At the ML-r²SCAN+rVV10 level, the (11-22) surface of V3O (P-31c) shows a work function φ of 3.88 eV.
According to ML-r²SCAN, a Ti3Sb/amorphous Al2O3 gate stack (remark: a learned potential made the glass; this method failed a lab check) has an EWF of 3.76 eV.
At the ML-r²SCAN+rVV10 level, C6H4AsN4O2 (P21/c) shows a mh* of 4.6 m_0.
At the ML-r²SCAN level, WMoC2 (Pmm2) shows an unscreened plasma frequency of 3.16 eV.
According to ML-r²SCAN, amorphous Al47Ti27Hf26 oxide (remark: a learned potential made the glass) has a DC dielectric constant of 15.8.
At the ML model of a dielectric-dependent hybrid + SOC level, the LaAlxIn1−xO3 (x = 0.25)/KTaO3 heterojunction, (001) orientation, at the in-plane lattice constant of Sr0.5Ca0.5HfO3 (remark: this method failed a lab check) shows a CBM of KTaO3 relative to LaAl0.25In0.75O3 of -1.81 eV.
At the ML-r²SCAN level, the (10-12) Ti3Ca2O8 surface (P63mc, #186) (from the bulk band edges) shows an E_vac − E_VBM of 6.57 eV.
At the ML-r²SCAN+rVV10 level, Pb(001) on Ti-ended TiB2(0001) (aluminium diboride structure) (remark: this method failed a lab check) shows an ideal work of separation (W_sep) of 2.74 J/m².
At the ML-r²SCAN level, Au2Bi on 4H-SiC(000-1) shows an interfacial energy γ of 1.22 J/m².
According to ML-HSE, K2RuTe3O12 (R-3m) has an ion-clamped dielectric constant of 3.86.
According to ML-r²SCAN, Ca3Pd2In3Sn (P-62m) has a formation energy of -0.70 eV/atom.
At the ML-HSE level, a carbon-on-nitrogen substitution in boron nitride (P63/mmc, #194) (remark: further charges may be stable) shows an acceptor level (0/-) above Ev of 2.34 eV.
According to ML-r²SCAN, Pt4Ni9Co3 (C2/m, #12) has an incompressibility of 224 GPa.
According to ML-r²SCAN, Lu4Ta8Sb4SO35 (P1) has an estimated bandgap of 2.86 eV.
According to ML-r²SCAN, the (001) YBiO3 surface (C2/m, #12) has a surface energy of 0.46 J/m².
According to ML-r²SCAN with HSE06 band edges, the aluminum vacancy in Al8Ga7BAs8P8 (P1, #1) (in the growth environment that most promotes this defect) (remark: further charges may be stable) has a defect formation energy with EF halfway between the VBM and CBM of 3.05 eV.